These notes report only estimates from a machine-learned model of what the named methods would give, not calculations or measurements. Some random noise has been added.

For an extra Mo atom between lattice sites located at the Si(100)/NiGe boundary (remark: an idealized interface), surrogate DFT (r2SCAN) gives the energy of segregation (dopant at the optimal interface site minus dopant in the semiconductor) as -1.9 eV.
In surrogate DFT (r2SCAN), the solute segregation energy (energy with the dopant at its preferred interface site less that with it in the semiconductor) associated with the Ta_i defect at an interface site in the PdSn3/SiGe(100) stack (remark: an idealized interface) is -1.6 eV.
Note that the surrogate DFT (r2SCAN) relaxed adhesion energy (work per area to split the interface, minimized over which surface keeps the impurity) for the In(101)/CeO2(111) (fluorite structure) boundary decorated with 4.5e14 F atoms per square centimetre (remark: not checked against measurements) is 1.0 J m-2.
For an extra S atom between lattice sites where a-Sc0.9Hf0.1O1.55 meets Si(100) (remark: an idealized interface; a learned potential made the glass), the surrogate DFT (r2SCAN) best-site segregation energy (interface minus semiconductor interior) is -2.0 eV.
Surrogate hybrid DFT (HSE06) predicts the binding energy of the complex (energy released on pairing) for neutral pair from neutral constituents for a complex of an O vacancy and vanadium at the Mg position in MgO to be about 1.6 eV.
For B substituting for Si at the plane of contact between Mo and Si(110) (remark: an idealized interface), the best-site segregation energy (interface minus semiconductor interior) at the surrogate DFT (r2SCAN) level of theory is -0.5 eV.
When CoAl(110)/B-terminated ScB2(0001) (aluminium diboride structure) with O at a coverage of 0.19 ML between film and substrate (remark: this method has passed no lab check, and failed one on pairs that react) is treated with surrogate r2SCAN+rVV10, the film-substrate work of separation (including relaxation, with the impurity remaining on the surface where it is more stable) is 2.9 J m-2.
The entry for the V_As–Scᵢ center in cubic gallium arsenide records the surrogate hybrid DFT (HSE06) pairing energy (neutral pair from neutral constituents, energy cost of separating the pair) as 2.2 eV.
We report the surrogate DFT (r2SCAN) interface segregation energy (referenced to the dopant inside the semiconductor, negative if the best interface site attracts it) for substitutional In at an interface site in the BaSi (relaxed from COD 2311051)/Si(100) stack (remark: an idealized interface) as -2.3 eV.
System: C at a site normally held by Ge at the LaSi/Ge(110) interface (remark: an idealized interface); functional: surrogate DFT (r2SCAN); solute segregation energy (energy with the dopant at its preferred interface site less that with it in the semiconductor): -0.9 eV.
The predicted relaxed work of separation for Pd(001) on Y2SiO5(-111) (X2 oxyorthosilicate structure) with a sheet density of 1.2e15 O atoms per cm² where the two meet (remark: not checked against measurements), using surrogate DFT (r2SCAN), is 0.35 J m-2.
The pairing energy for neutral pair from neutral constituents (energy cost of separating the pair) obtained with surrogate hybrid DFT (HSE06) for the V(N)–Mn(Si) pair in β-Si3N4 is 4.10 eV.
Within the surrogate hybrid DFT (HSE06) approximation, the binding energy (positive if they attract) (between neutral defects) for an interstitial sodium atom next to an interstitial tantalum atom in zinc blende BAs takes the value 1.2 eV.
The surrogate DFT (r2SCAN) result for the interfacial segregation energy (energy at the preferred interface site, taking the semiconductor interior as zero) of the O_i defect at the junction of Ta2AlC (MAX phase) and Si(100) (remark: an idealized interface) is about -0.62 eV.
The value we adopt for the surrogate DFT (r2SCAN) dopant segregation energy (best interface site relative to the semiconductor interior, negative if the interface is preferred) of an interstitial Sc atom at the interface of TaC on SiGe(100) (remark: an idealized interface) is about -2.65 eV.
Note on the complex formed by Sc substituting for Ge and a vanadium interstitial defect in zinc blende SiGe (ordered mixed crystal): complex binding energy (isolated defects minus complex) for neutral defects with surrogate hybrid DFT (HSE06) is 2.29 eV.
Turning to the Rh(111)/SiO2(111) (α-cristobalite structure) boundary decorated with an amount of F equivalent to 0.12 ML (remark: not checked against measurements), the surrogate DFT (r2SCAN) relaxed film-substrate work of separation amounts to about 0.52 J m-2.
